Surrogate-model predictions

{"formula": "Ag2O(100) on a trigonal La2O3(0001) substrate", "xc": "surrogate r²SCAN+rVV10", "ideal work of separation [J/m2]": 1.02}
{"formula": "Ta2C(01-11) on a ZrSe3(001) substrate", "xc": "surrogate r²SCAN+rVV10", "remark": "this method failed a lab check: work of separation", "ideal work of separation [J/m2]": 1.67}
{"formula": "Zr(0001) in contact with LaInO3(001)", "xc": "surrogate r²SCAN+rVV10", "remark": "this method failed a lab check: a work of adhesion's change between two substrates", "ideal work of separation [J/m2]": 3.93}
{"formula": "trigonal La2O3(0001) on a TlBiS2(0001) substrate", "xc": "surrogate r²SCAN+rVV10", "ideal work of separation [J/m2]": 0.32}
{"formula": "TbZn(110) on a Ni3Ge(110) substrate", "xc": "surrogate r²SCAN+rVV10", "ideal work of separation [J/m2]": 4.02}
{"formula": "Au(111) on a MgTi2O5(001) substrate", "xc": "surrogate r²SCAN+rVV10", "remark": "this method failed a lab check: work of separation", "ideal work of separation [J/m2]": 0.73}
{"formula": "BaI2(001) on a CaPtO3(001) substrate", "xc": "surrogate r²SCAN+rVV10", "ideal work of separation [J/m2]": 0.79}
{"formula": "AlB2-type YSi2(10-10) on a Ni3Sn4(001) substrate", "xc": "surrogate r²SCAN+rVV10", "ideal work of separation [J/m2]": 2.1}